{"compound": "Zr3Sn2N2", "space_group": "#166", "system": "(0001) face", "method": "an ML model of the study of adsorption in HSE06+D4 (starting from r2SCAN's structures)", "ΔE_ads of H (HSE06-D4) [eV]": -0.05}
{"compound": "β-Al0.75In0.25GaO3/β-Al1.25In0.25Ga0.5O3 on β-Al0.5Ga1.5O3(001)", "method": "an ML model of a dielectric-dependent hybrid+SOC", "remark": "this method failed a lab check", "conduction-band offset (β-Al1.25In0.25Ga0.5O3 minus β-Al0.75In0.25GaO3) [eV]": 0.23}
{"compound": "Th2AuC4", "space_group": "Ibam", "method": "ML-r²SCAN", "free-carrier plasma frequency [eV]": 3.35}
{"compound": "ZrAg on CdS(000-1)", "method": "ML-r²SCAN", "γ_int [J m⁻²]": -1.26}
{"compound": "I41md TaAs(001) on P-3m1 Hf2N2S(0001), fit 2", "method": "ML-r2SCAN+rVV10 with HSE06 band edges", "remark": "this method failed a lab check", "electron barrier height [eV]": -0.01}
{"compound": "TiCrRe2", "space_group": "#225", "method": "ML-r²SCAN", "free-carrier plasma frequency [eV]": 3.19}
{"compound": "AgMg2", "space_group": "#59", "method": "ML-r²SCAN", "free-carrier plasma frequency [eV]": 7.33}
{"compound": "I4/mmm Gd2BiO2(001) on Pnnm RuSb2(110)", "method": "ML-r2SCAN+rVV10 with HSE06 band edges", "remark": "this method failed a lab check; 4f levels left out", "electron barrier height [eV]": -0.05}
{"compound": "Cu(001) on Ti-ended CaTiO3(010) (orthorhombic perovskite structure)", "method": "ML-r2SCAN+rVV10 with HSE06 band edges", "electron barrier height [eV]": 0.37}
{"compound": "Y2Pt2O7", "space_group": "Pnma", "method": "ML-HSE06", "ΔH_f [eV atom⁻¹]": -2.05}
{"compound": "C3H4AgN3", "space_group": "#33", "method": "ML-HSE06", "ion-clamped dielectric constant": 3.00}
{"compound": "Ba0.5Ca0.5SnO3/PbHfO3 on PbZrO3(001)", "method": "an ML model of a dielectric-dependent hybrid+SOC", "remark": "this method failed a lab check", "valence-band offset (Ba0.5Ca0.5SnO3 minus PbHfO3) [eV]": -1.32}
{"compound": "FeCo3C2", "space_group": "Pm", "method": "ML-r²SCAN", "free-carrier plasma frequency [eV]": 2.60}
{"compound": "La5CaTe4", "space_group": "#87", "system": "neutral Te monovacancy (V_Te), Te-rich chemical potentials", "method": "ML-r²SCAN", "formation enthalpy [eV]": 4.55}
{"compound": "amorphous cobalt-titanium (75 at.% Co and 25 at.% Ti)", "method": "ML-r²SCAN", "remark": "a learned potential made the glass", "E_form [eV atom⁻¹]": -0.07}
{"compound": "BaHfPd8B2", "space_group": "#191", "system": "(10-13) face", "method": "ML-r²SCAN", "surface energy [J m⁻²]": 1.38}
{"compound": "bixbyite-structured In2O3(110)–Ir(001) interface", "method": "ML-r2SCAN+rVV10 with HSE06 band edges", "electron barrier height [eV]": -0.03}
{"compound": "melt-quenched amorphous Ti0.37Al0.32Y0.31Ox", "method": "ML-r2SCAN+rVV10", "remark": "a learned potential made the glass", "Young modulus [GPa]": 127}
{"compound": "YSc2Al9", "space_group": "#123", "system": "(113) face", "method": "ML-r²SCAN", "surface energy [J m⁻²]": 1.32}
{"compound": "fcc copper", "system": "dilute Pd solute", "method": "ML-r²SCAN", "heat of solution with respect to the pure elemental solute [eV]": -0.33}
{"compound": "AlAsP (81.25% P)/AlP on Al0.5625Ga0.4375P(001)", "method": "ML-HSE06+SOC", "remark": "this method failed a lab check", "valence-band offset (AlAs0.1875P0.8125 minus AlP) [eV]": 0.18}
{"compound": "Cs2ZnTiO4", "space_group": "#121", "method": "ML-r2SCAN+U", "G-modulus [GPa]": 20.9}
{"compound": "Ba4Ti3O10", "space_group": "#139", "system": "K atom occupying a Ba lattice site (K_Ba)", "method": "ML-r2SCAN with HSE06 band edges", "remark": "further charges may be stable", "(1-/0) charge transition level above the VBM [eV]": 0.47}
{"compound": "amorphous Ca0.9Sc0.1O1.05 on 4H-SiC", "method": "ML-r2SCAN with hybrid band edges", "remark": "a learned potential made the glass; this method failed a lab check", "electron tunneling barrier [eV]": -0.51}